Estimated by a model fitted to DFT

Task: estimate the estimated r²SCAN+rVV10 result for SrO-terminated SrTiO3(001) with a CuZn(110) overlayer (remark: this method failed a lab check: a work of adhesion's change between two substrates).
Answer: work of separation 0.82 J/m²

Task: estimate the estimated r²SCAN+rVV10 result for NdSe(100) grown on TiB(101).
Answer: work of separation 2.2 J/m²

Task: estimate the estimated r²SCAN+rVV10 result for cubic TaN(100) grown on PbTe(110) (remark: this method failed a lab check: work of separation).
Answer: work of separation 1.09 J/m²

Task: estimate the estimated r²SCAN+rVV10 result for P3121 AlAsO4(01-12) on P212121 ZnO2H2(001).
Answer: work of separation 1.75 J/m²

Q: What does estimated r²SCAN+rVV10 give for NiAl(110) grown on AlGaAs2(112) [zincblende (110)] (remark: this method failed a lab check: work of separation)?
A: The work of separation is 1.5 J/m².

Task: estimate the estimated r²SCAN+rVV10 result for SrCl2(111) grown on Ca2AsI(0001).
Answer: work of separation 0.44 J/m²

Task: estimate the estimated r²SCAN+rVV10 result for P42/mnm CrO2(110) on Fd-3m NdMg2(100).
Answer: work of separation 3.61 J/m²

Q: What does estimated r²SCAN+rVV10 give for Si2N2O(100) grown on MgTiO3(01-12)?
A: The work of separation is 3.19 J/m².

Q: What does estimated r²SCAN+rVV10 give for LaAlO3(11−20) with a Ni(111) overlayer (remark: this method failed a lab check: a work of adhesion's change between two substrates)?
A: The work of separation is 1.45 J/m².

Q: What does estimated r²SCAN+rVV10 give for HfMo2(100) grown on MgSc2S4(100) (remark: this method failed a lab check: work of separation)?
A: The work of separation is 2.89 J/m².

Q: What does estimated r²SCAN+rVV10 give for TiO(201) grown on AgAuF4(110) (remark: this method failed a lab check: work of separation)?
A: The work of separation is 4.33 J/m².

Task: estimate the estimated r²SCAN+rVV10 result for NiTiO3(0001) grown on K2S(111).
Answer: work of separation 1.56 J/m²

Q: What does estimated r²SCAN+rVV10 give for Pd5B2(201) grown on TbZn(111)?
A: The work of separation is 3.59 J/m².

Task: estimate the estimated r²SCAN+rVV10 result for Al(110) grown on Fe4N(110).
Answer: work of separation 4.63 J/m²

Q: What does estimated r²SCAN+rVV10 give for C2/c LuNbO4(22-1) on P-3m1 SrMg2As2(0001)?
A: The work of separation is 0.95 J/m².

Task: estimate the estimated r²SCAN+rVV10 result for Mo-terminated MoB2(0001) with an Ag(111) overlayer (remark: this method has passed no lab check, and failed one on pairs that react).
Answer: work of separation 3.04 J/m²

Task: estimate the estimated r²SCAN+rVV10 result for P4/mmm TiAl(001) on Pm-3m NdZn(111).
Answer: work of separation 3.19 J/m²

Task: estimate the estimated r²SCAN+rVV10 result for Fm-3m Cu(111) on Fm-3m Co2MnGa(100).
Answer: work of separation 3.55 J/m²

Q: What does estimated r²SCAN+rVV10 give for B-terminated MgB2(10−14) with a Bi(0001) overlayer (remark: this method has passed no lab check, and failed one on pairs that react)?
A: The work of separation is 0.74 J/m².

Task: estimate the estimated r²SCAN+rVV10 result for P63/mmc Tm(10-10) on C2/c LaNbO4(010) (remark: this method failed a lab check: work of separation).
Answer: work of separation 1.91 J/m²

Task: estimate the estimated r²SCAN+rVV10 result for Mg(10-10) grown on WS2(0001) (remark: this method failed a lab check: work of separation).
Answer: work of separation 0.62 J/m²

Q: What does estimated r²SCAN+rVV10 give for Pm-3m HoTl(110) on Pm-3m NbO(110)?
A: The work of separation is 2.36 J/m².

Task: estimate the estimated r²SCAN+rVV10 result for BaMoO4(001) grown on AgAuF4(100).
Answer: work of separation 0.51 J/m²

Task: estimate the estimated r²SCAN+rVV10 result for LaRu2(100) grown on V(110).
Answer: work of separation 4.17 J/m²

Task: estimate the estimated r²SCAN+rVV10 result for SrTl(110) grown on CuGaS2(101) (remark: this method failed a lab check: work of separation).
Answer: work of separation 1.46 J/m²

Task: estimate the estimated r²SCAN+rVV10 result for Sn(100) grown on Mg3Sb2(10-11) (remark: this method failed a lab check: work of separation).
Answer: work of separation 0.63 J/m²

Q: What does estimated r²SCAN+rVV10 give for β-Co(111) grown on TaRu(111)?
A: The work of separation is 4.28 J/m².

Q: What does estimated r²SCAN+rVV10 give for Fm-3m PtIn2(110) on I-42d CuInTe2(110) (remark: this method failed a lab check: work of separation)?
A: The work of separation is 1.1 J/m².

Q: What does estimated r²SCAN+rVV10 give for P63mc CdS(10-10) on Fm-3m K2O(110)?
A: The work of separation is 0.82 J/m².

Q: What does estimated r²SCAN+rVV10 give for GeS2(001) grown on MgAl2Se4(0001)?
A: The work of separation is 0.21 J/m².

Q: What does estimated r²SCAN+rVV10 give for TaN(11-20) (P-62m) grown on Na(110)?
A: The work of separation is 1.35 J/m².

Q: What does estimated r²SCAN+rVV10 give for BaNb7O9(001) grown on Y3Ge5(001)?
A: The work of separation is 0.98 J/m².